Surrogate-model predictions

ML-predicted r2SCAN+rVV10 gives the In(110) (I4/mmm)/LaTe(100) (Fm3̄m) interface a work of separation of 1.26 J/m².
ML-predicted r2SCAN+rVV10 predicts that I4/mcm Mo5Ge3(110) on Fd-3m ScNi2(110) has a work of separation of 4.24 J/m².
ML-predicted r2SCAN+rVV10 predicts that the TiAl(001) (P4/mmm)/KBrO₃(112̄0) (R3m) interface (remark: this method failed a lab check: work of separation) has a work of separation of 7.85 J/m².
ML-predicted r2SCAN+rVV10 gives Pm-3m ScPt3(100) on P63/mmc VP(10-10) a work of separation of 3.45 J/m².
ML-predicted r2SCAN+rVV10 gives the Nb(110)/Nb₂O₅(110) interface (remark: this method failed a lab check: a work of adhesion's change between two substrates) a work of separation of 2.57 J/m².
ML-predicted r2SCAN+rVV10 predicts that the Hf(101̄0) (P6₃/mmc)/Ta₃B₂(100) (P4/mbm) interface has a work of separation of 4.56 J/m².
ML-predicted r2SCAN+rVV10 predicts that the HoS(100) (Fm3̄m)/NbAs(001) (I4₁md) interface has a work of separation of 2.35 J/m².
ML-predicted r2SCAN+rVV10 predicts that Pm-3m TaIr3(110) on Pnma CaSnO3(001) (remark: this method failed a lab check: work of separation) has a work of separation of 3.18 J/m².
ML-predicted r2SCAN+rVV10 predicts that the Ni₂B(101) (I4/mcm)/MgGeN₂(100) (Pna2₁) interface (remark: this method failed a lab check: work of separation) has a work of separation of 2.68 J/m².
ML-predicted r2SCAN+rVV10 gives the Al(111)/SrVO₃(110) interface (remark: this method has passed no lab check, and failed one on pairs that react) a work of separation of 1.27 J/m².
ML-predicted r2SCAN+rVV10 gives the Zr(101̄0) (P6₃/mmc)/SrZrN₂(101̄4) (R3̄m) interface (remark: this method failed a lab check: work of separation) a work of separation of 1.99 J/m².
ML-predicted r2SCAN+rVV10 predicts that the Bi₂O₂Se(112) (I4/mmm)/SrMg₂As₂(101̄1) (P3̄m1) interface has a work of separation of 0.85 J/m².
ML-predicted r2SCAN+rVV10 gives P21/m ZrSe3(001) on P63/mmc WS2(0001) a work of separation of 0.3 J/m².
ML-predicted r2SCAN+rVV10 predicts that NiAl(110) on MgGa2O4(001) (spinel structure) (remark: this method failed a lab check: a work of adhesion's change between two substrates) has a work of separation of 0.82 J/m².
ML-predicted r2SCAN+rVV10 predicts that the Ni(111) (Fm3̄m)/AlAsO₄(0001) (P3₁21) interface (remark: this method failed a lab check: work of separation) has a work of separation of 1.4 J/m².
ML-predicted r2SCAN+rVV10 gives the CuGaSe₂(101) (I4̄2d)/BaI₂(001) (Pnma) interface a work of separation of 0.31 J/m².
ML-predicted r2SCAN+rVV10 gives the BaSe(100) (Fm3̄m)/HgCdTe₂(100) (P4̄m2) [zincblende (110)] interface a work of separation of 0.33 J/m².
ML-predicted r2SCAN+rVV10 predicts that the WSi₂(110) (I4/mmm)/PdHg(110) (P4/mmm) interface has a work of separation of 2.76 J/m².
ML-predicted r2SCAN+rVV10 predicts that the La(001)/NaCl(001) interface (remark: this method failed a lab check: a work of adhesion's change between two substrates) has a work of separation of 0.32 J/m².
ML-predicted r2SCAN+rVV10 gives Fdd2 TiP2S6(100) on P4/nmm CaHCl(001) a work of separation of 0.17 J/m².
ML-predicted r2SCAN+rVV10 predicts that P4/mbm Hf3Si2(100) on Pca21 HfO2(100) (remark: this method failed a lab check: work of separation) has a work of separation of 2.17 J/m².
ML-predicted r2SCAN+rVV10 gives Pnma SrNbO3(010) on Pm-3m LiTl(110) a work of separation of 1.2 J/m².
ML-predicted r2SCAN+rVV10 predicts that the PbBr₂(100) (Pnma)/MgTi₂O₅(001) (Cmcm) interface has a work of separation of 0.34 J/m².
ML-predicted r2SCAN+rVV10 predicts that the MoN(112̄0) (P6₃mc)/Sb₂Te₃(0001) (R3̄m) interface (remark: this method failed a lab check: work of separation) has a work of separation of 1.39 J/m².
ML-predicted r2SCAN+rVV10 predicts that P4/nmm HfSiS(001) on Pm-3m CoGa(110) has a work of separation of 0.89 J/m².
ML-predicted r2SCAN+rVV10 predicts that Pm-3m YPd3(100) on Fm-3m Co2FeAl(111) has a work of separation of 3.29 J/m².
ML-predicted r2SCAN+rVV10 predicts that the MgPd(111) (Pm3̄m)/Ni(100) (Fm3̄m) interface has a work of separation of 3.21 J/m².
ML-predicted r2SCAN+rVV10 gives the PtSi(100) (Pnma)/Co(100) (Fm3̄m) interface a work of separation of 3.55 J/m².
ML-predicted r2SCAN+rVV10 predicts that F-43m ZnS(110) on Ima2 Ca2Ga2O5(010) has a work of separation of 1.3 J/m².
ML-predicted r2SCAN+rVV10 predicts that the Sr₂NI(112̄0) (R3̄m)/InSe(0001) (P6₃/mmc) interface has a work of separation of 0.33 J/m².
ML-predicted r2SCAN+rVV10 gives the NbPd₃(001) (I4/mmm)/LiOH(001) (P4/nmm) interface (remark: this method failed a lab check: work of separation) a work of separation of 0.67 J/m².
ML-predicted r2SCAN+rVV10 gives the Cu₆Sn₅(001) (C2/c)/YSi(001) (Cmcm) interface a work of separation of 2.13 J/m².